Estimates, from a fitted model

Fe2SiSe3 is described by an ML-estimated band gap of 0.38 eV.
Zn0.2Mn0.8Ga2Se4 is described by an ML-estimated band gap of 2.8 eV.
NiBrO is described by an ML-estimated highest phonon frequency of 463 cm-1.
the cesium tantalum nickel sulfide Cs5TaNi7S12 is described by an ML-estimated atomic volume of 25.2 Å³ per atom.
ScTaO4 is described by an ML-estimated bulk modulus of 174 GPa.
Rb2BaP8Pt2C8 is described by an ML-estimated atomic volume of 18.26 Å³ per atom.
praseodymium(III) hydride is described by an ML-estimated ΔH_f of -0.77 eV per atom.
the Ho-Co-Al compound HoCo4.27Al0.73 is described by an ML-estimated bulk modulus of 89 GPa.